Machine-learning estimates, not calculations

A nearest-neighbor pair of a Lu_Hf substitution and Be substituting for Hf in polar orthorhombic HfO2 was studied in surrogate HSE06 (remark: shallow levels aren't counted), where its transition level above valence band (-1/-3) equals 1.84 eV.